Estimated by a model fitted to DFT

Task: estimate the surrogate r²SCAN+rVV10 result for GeO$_2$(101) [P4$_2$/mnm] on a K$_2$O(111) [Fm$\bar{3}$m] substrate.
Answer: ideal work of separation 0.6 J m⁻²

Q: What does surrogate r²SCAN+rVV10 give for Pmn21 TaIrTe4(001) on Fm-3m Ni(100)?
A: The ideal work of separation is 1.8 J m⁻².

Task: estimate the surrogate r²SCAN+rVV10 result for IrSb$_3$(110) [Im$\bar{3}$] on a CaZn$_2$P$_2$(10$\bar{1}$1) [P$\bar{3}$m1] substrate.
Answer: ideal work of separation 1.1 J m⁻²

Task: estimate the surrogate r²SCAN+rVV10 result for Fm-3m La(111) on Im-3m Nb(111).
Answer: ideal work of separation 2.8 J m⁻²

Task: estimate the surrogate r²SCAN+rVV10 result for Fm-3m Xe(110) on Imma MgB7(011).
Answer: ideal work of separation 0.3 J m⁻²

Q: What does surrogate r²SCAN+rVV10 give for P4/mmm Ba2Nb5O9(001) on Fm-3m GdSb(100)?
A: The ideal work of separation is 1.5 J m⁻².

Task: estimate the surrogate r²SCAN+rVV10 result for Hf$_3$Si$_2$(110) [P4/mbm] on a NdPt$_2$(111) [Fd$\bar{3}$m] substrate.
Answer: ideal work of separation 4.1 J m⁻²

Q: What does surrogate r²SCAN+rVV10 give for Rh$_2$P(111) [Fm$\bar{3}$m] on a VB(010) [Cmcm] substrate?
A: The ideal work of separation is 4 J m⁻².

Q: What does surrogate r²SCAN+rVV10 give for Fm-3m Xe(111) on P312 SrGeTeO6(11-22)?
A: The ideal work of separation is 0.2 J m⁻².

Task: estimate the surrogate r²SCAN+rVV10 result for a Pt(111) coating on B-terminated ScB$_2$(11$\bar{2}$1) (remark: this method has passed no lab check, and failed one on pairs that react).
Answer: ideal work of separation 5 J m⁻²

Task: estimate the surrogate r²SCAN+rVV10 result for Pnnm PtGe2(010) on P6/mmm BaAg5(0001).
Answer: ideal work of separation 1.7 J m⁻²

Q: What does surrogate r²SCAN+rVV10 give for Ti$_3$AlC$_2$(0001) [P6$_3$/mmc] on a BaTe(100) [Fm$\bar{3}$m] substrate (remark: this method failed a lab check: work of separation)?
A: The ideal work of separation is 1.3 J m⁻².

Task: estimate the surrogate r²SCAN+rVV10 result for V(100) [Im$\bar{3}$m] on an YB$_{12}$(110) [Fm$\bar{3}$m] substrate.
Answer: ideal work of separation 6.2 J m⁻²

Task: estimate the surrogate r²SCAN+rVV10 result for Rh(100) [Fm$\bar{3}$m] on a Ta(110) [Im$\bar{3}$m] substrate.
Answer: ideal work of separation 6.6 J m⁻²

Q: What does surrogate r²SCAN+rVV10 give for a CuPd(110) coating on Sc-terminated ScB$_2$(11$\bar{2}$1) (remark: this method has passed no lab check, and failed one on pairs that react)?
A: The ideal work of separation is 2.9 J m⁻².

Task: estimate the surrogate r²SCAN+rVV10 result for LaPd$_3$(111) [Pm$\bar{3}$m] on a Ti$_3$O(0001) [P$\bar{3}$1c] substrate.
Answer: ideal work of separation 3.8 J m⁻²

Q: What does surrogate r²SCAN+rVV10 give for LaH$_2$(111) [Fm$\bar{3}$m] on a NaBr(100) [Fm$\bar{3}$m] substrate (remark: this method failed a lab check: work of separation)?
A: The ideal work of separation is 0.4 J m⁻².

Q: What does surrogate r²SCAN+rVV10 give for P63/mmc AlTi4N3(0001) on C2/m GaTe(20-1) (remark: this method failed a lab check: work of separation)?
A: The ideal work of separation is 1.9 J m⁻².

Q: What does surrogate r²SCAN+rVV10 give for ScNi$_2$(100) [Fd$\bar{3}$m] on a TiB(001) [Pnma] substrate?
A: The ideal work of separation is 4 J m⁻².

Q: What does surrogate r²SCAN+rVV10 give for LaMg$_2$(110) [Fd$\bar{3}$m] on a GdTaO$_4$(010) [P2/c] substrate (remark: this method failed a lab check: work of separation)?
A: The ideal work of separation is 1.4 J m⁻².

Task: estimate the surrogate r²SCAN+rVV10 result for PrOI(001) [P4/nmm] on a CaHCl(001) [P4/nmm] substrate.
Answer: ideal work of separation 0.2 J m⁻²

Q: What does surrogate r²SCAN+rVV10 give for BeO(11-20) [P6_3mc] on BaSnF6(11-20) [R-3]?
A: The ideal work of separation is 0.6 J m⁻².

Task: estimate the surrogate r²SCAN+rVV10 result for VB$_2$(10$\bar{1}$2) [P6/mmm] on an Au(111) [Fm$\bar{3}$m] substrate.
Answer: ideal work of separation 2.9 J m⁻²

Task: estimate the surrogate r²SCAN+rVV10 result for Zr(10$\bar{1}$1) [P6$_3$/mmc] on an Au(110) [Fm$\bar{3}$m] substrate.
Answer: ideal work of separation 4 J m⁻²